| Compound | Space group | System | Theory | Remark | Result |
|---|---|---|---|---|---|
| monoclinic Li2B2Se5 | C2/c | - | ML-hybrid DFT (HSE06) | - | estimated band gap 2.52 eV |
| orthorhombic Sr15GeBi28Pt21 | Fmmm | - | ML-DFT (r2SCAN) | - | energy of formation -0.67 eV/atom |
| orthorhombic Mg2Zr3N5 | Immm | (103) slab | ML-DFT (r2SCAN) | - | work function 2.37 eV |
| cubic ordered Mg0.75Hg0.25Te | P-43m | cobalt at an interstitial site | an ML model of the study of a defect (r²SCAN, against HSE06's band edges, with one trapped carrier's self-interaction removed) | further charges may be stable | defect's formation energy in mid-gap, under the growth that favours it 1.54 eV |